crystal  method  remark  density [g/cm³]
a-Sb-S-Ge-Ga (26 at.% S, 23 at.% Ge and 13 at.% Ga, balance Sb)  ML-r²SCAN+rVV10  a learned potential made the glass  5.00
amorphous Co-Ni-Mg alloy (19 at.% Ni and 14 at.% Mg, balance Co)  ML-r2SCAN meta-GGA  a learned potential made the glass  7.60
amorphous tantalum niobium silicon oxide (Ta0.88Nb0.07Si0.05O2.475)  ML-r²SCAN+rVV10  a learned potential made the glass  6.97
a-S-La-Sb (32 at.% La and 32 at.% Sb, balance S)  ML-r²SCAN+rVV10  a learned potential made the glass  5.63
a-SiAlZrBON (20.1 at.% Si, 9.7 at.% Al, 3.6 at.% Zr, 2.5 at.% B, 60.9 at.% O and 3.2 at.% N)  ML-r²SCAN+rVV10  a learned potential made the glass  2.71
amorphous Mg55In33W12 oxide  ML-r²SCAN+rVV10  a learned potential made the glass  5.37
amorphous boron silicon strontium oxide (Si/(B+Si+Sr) = 0.29, Sr/(B+Si+Sr) = 0.05)  ML-r²SCAN+rVV10  a learned potential made the glass  2.15
a-S-Se-Sb (11 at.% Se and 4 at.% Sb, balance S)  ML-r²SCAN+rVV10  a learned potential made the glass  2.42
amorphous Ti72Ga15In8Ge5 oxide  ML-r²SCAN+rVV10  a learned potential made the glass  4.34
amorphous Co-Fe-Nb-B alloy (20 at.% Fe, 13 at.% Nb and 8 at.% B, balance Co)  ML-r2SCAN meta-GGA  a learned potential made the glass  8.45
amorphous In37W18Se45  ML-r²SCAN+rVV10  a learned potential made the glass  7.14
amorphous Sn11Ge5Se73S11  ML-r²SCAN+rVV10  a learned potential made the glass  4.21